Machine-learning estimates, not calculations

Calculations on C-site Bi with an adjacent C vacancy in the -2 charge state in SiC (4H) with ML-estimated r2SCAN yield a migration barrier of 4.18 eV.